Learned estimates of DFT results for possibly hypothetical materials (not first-principles results):

When amorphous Se50B37As13 is calculated with ML-r²SCAN+rVV10 (remark: a learned potential made the glass), the density is 3.88 g/cm³. When LiO3P in Pna21 is calculated with ML-r²SCAN, the estimated band gap is 6.76 eV. When AlN(0001) contacted by V3Ir is calculated with ML-r²SCAN with HSE06 band edges (remark: this method failed a lab check), the electron barrier is 2.63 eV. We ran ML-r²SCAN on amorphous Te61Sb35Ge4 (remark: a learned potential made the glass) and found that its static dielectric constant is 41.8. We ran ML-r²SCAN0 on Br2F7O3S2Sn4Tl in C2/m and found that its estimated band gap is 4.06 eV. We ran ML-r²SCAN on the (131) surface of Y6RuNb5 in Cmmm and found that its work function is 3.37 eV. When Ac2SbH3 in C2/m is calculated with ML-r²SCAN, the electronic permittivity is 9.7. When Al2RhZn in P63/mmc is calculated with ML-r²SCAN, the formation energy is -0.59 eV per atom. We ran ML-r²SCAN on ordered Ba0.5Ca0.5Si in Amm2 and found that its plasma frequency is 2.04 eV. We ran ML-r²SCAN on Lu3Pd on amorphous Al2O3 (remark: a learned potential made the glass; this method failed a lab check) and found that its effective work function is 3.39 eV. We ran ML-HSE on Ba2CaO3 in Pnma and found that its electronic permittivity is 3.61. When Mn2(O2)Cl2 in C2/m is calculated with ML-r²SCAN+rVV10, the mean electron effective mass is 1.38 electron masses. When a neutral Te vacancy defect in Bi3SbTe6 in P21/m (Te-rich conditions) is calculated with ML-r²SCAN+rVV10, the formation energy is 1.31 eV. When PdSSe in P212121 (carriers: electrons) is calculated with ML-HSE06 with spin-orbit coupling where it matters, over all directions, the mean electron effective mass is 0.51 electron masses. When Mn10S3Sb3 in P-62m is calculated with ML-GGA-PBEsol, the estimated band gap is 0.00 eV. When the Bi0.5La0.5ScO3/BaTiO3 interface (substrate: SrTiO3(001)) is calculated with an ML model of a dielectric-dependent hybrid + SOC (remark: this method failed a lab check), the electron barrier from the first layer into the second is -1.36 eV. We ran ML-r²SCAN with hybrid band edges on the a-La0.9Si0.1O0.94N0.4/4H-SiC heterojunction (remark: a learned potential made the glass; this method failed a lab check) and found that its electron barrier is -0.05 eV. We ran ML-r²SCAN+rVV10 on bilayer V2Te2O7F2 (remark: this method failed a lab check) and found that its work of separation is 0.795 J/m². When Ba2HfS6Sc in Fm-3m is calculated with ML-r²SCAN+rVV10, the shear modulus is 36.0 GPa. We ran ML-r²SCAN on CaLa on top of a-HfO2, interfacial oxygen 2 nm⁻² (remark: a learned potential made the glass) and found that its unrelaxed work of separation is 3.29 J/m². We ran an ML model of a learned potential on amorphous Se51Te19As16Si14 and found that its density is 4.07 g/cm³. When Ca3ZnRe2F16 in R-3m is calculated with ML-r²SCAN, the estimated band gap is 2.44 eV. When O8Pb2TeU in P21/c is calculated with ML-HSE, the electronic permittivity is 4.60. When As2GaRu5Ti2 in P-6m2 is calculated with ML-r²SCAN, the resistivity at 300 K is 78 μΩ cm.